Note: every value here is a machine-learned estimate of the named method's result; none was calculated or measured. Some random noise has been added.

ML-predicted r2SCAN+rVV10 | Os(0001) bonded to TiO2(100) (rutile structure) with an amount of H equivalent to 2/3 ML in between (remark: this method failed a lab check: a work of adhesion's change between two substrates) | film-substrate work of separation (including relaxation, with the impurity remaining on the surface where it is more stable) | 0.7 J/m²
Based on ML-predicted r2SCAN, the interfacial work of separation (both surfaces relaxed, impurity retained by the one that binds it more strongly) for an overlayer of TiN(001) on WB(112) (α-MoB structure) with a sheet density of 5.2e14 Si atoms per cm² at the buried interface (remark: not checked against measurements) is estimated at about 0.6 J/m².
The ML-predicted r2SCAN functional places the relaxed work of separation for the Au(111)/rock salt-type NbC(110) boundary decorated with C at 10.1 atoms per nm² (remark: not checked against measurements) at about 1.03 J/m2.
Evaluating the work of separation for an interface holding H impurities at 5.9e14 cm⁻² between Bi(0001) and CoSi2(110) (fluorite structure) (remark: this method has passed no lab check, and failed one on pairs that react) with ML-predicted r2SCAN+rVV10 gives about 0.88 J/m².
Note that the ML-predicted r2SCAN work of adhesion (energy per area to part the interface into relaxed surfaces, leaving the impurity where the energy is lower) for the Ni(001)/SrO-ended cubic perovskite-type SrTiO3(001) boundary decorated with 4.0 atoms/nm² of Mg (remark: not checked against measurements) is 1.15 J/m².
Entry for a film of Ag(111) on Ta-ended aluminium diboride-type TaB2(0001) with 10.4 atoms of F per square nanometre at the interface (remark: not checked against measurements): ML-predicted r2SCAN relaxed film-substrate work of separation = 0.3 J/m².
Based on ML-predicted r2SCAN+rVV10, the relaxed interfacial work of separation for the interface between Rh(111) and zircon-type ZrSiO4(100) containing a sheet density of 1.0e15 C atoms per cm² (remark: this method failed a lab check: a work of adhesion's change between two substrates) is estimated at 0.3 J/m2.
The work of separation (relaxed, with the impurity staying on whichever surface gives the lower energy) that ML-predicted r2SCAN+rVV10 assigns to Pb(001) on N-ended antiperovskite-type Ti3AlN(001) with B at a dose of 5.2e14 cm^-2 between them (remark: this method has passed no lab check, and failed one on pairs that react) is 1.1 J/m².
For a layer of TiN(001) on a substrate of ilmenite-type ZnTiO3(10-14) with Cl impurities at 1.2e15 cm⁻² sandwiched between them (remark: this method failed a lab check: a work of adhesion's change between two substrates), the relaxed work of adhesion at the ML-predicted r2SCAN+rVV10 level of theory is 0.6 J/m².
For the relaxed separation work of Pd(111) bonded to WO3(010) (monoclinic tungsten trioxide structure) with 1/3 ML of O in between (remark: this method failed a lab check: a work of adhesion's change between two substrates), ML-predicted r2SCAN+rVV10 yields about 0.5 J/m2.
The predicted relaxed work of separation (cost per unit area of detaching the film, with the impurity on the more favourable face) for the RuAl(110)/rock salt-type TiC(001) junction incorporating 0.58 ML of H (remark: not checked against measurements), using ML-predicted r2SCAN, is 1.32 J/m2.
For the work of separation after relaxation for the Ta(110)/ZrO2-ended cubic perovskite-type BaZrO3(001) interface with 5.7e14 F atoms per square centimetre (remark: this method failed a lab check: a work of adhesion's change between two substrates), the ML-predicted r2SCAN+rVV10 value is about 1.28 J/m².
In this work, the impurity-modified work of separation for Rh(001) deposited over 11.1 atoms of H per square nanometre on orthorhombic perovskite-type CaTiO3(100) (remark: this method failed a lab check: a work of adhesion's change between two substrates) at the ML-predicted r2SCAN+rVV10 level is 0.87 J/m².
[ML-predicted r2SCAN] The impurity-modified work of separation for Cu(001) on FeSi-type CoSi(110) with N at 5.5 atoms per nm² between them (remark: not checked against measurements) is about 2.1 J/m².
We report the ML-predicted r2SCAN work of separation for a film of Ir(001) on TiO2(100) (rutile structure) with 4.9 atoms/nm² of C at the interface (remark: not checked against measurements) as about 0.1 J/m².
The work of separation after relaxation that ML-predicted r2SCAN+rVV10 assigns to Co(0001) on ThO2(111) (fluorite structure) with F at an areal density of 12.7 nm^-2 trapped beneath the film (remark: this method failed a lab check: a work of adhesion's change between two substrates) is 0.81 J/m2.
What does ML-predicted r2SCAN+rVV10 give for the relaxed work of separation (cost per unit area of detaching the film, with the impurity on the more favourable face) of the Al3Sc(111)/B-ended HfB2(0001) (aluminium diboride structure) junction incorporating Si at a coverage of 0.19 ML (remark: this method has passed no lab check, and failed one on pairs that react)? 1.8 J/m2.
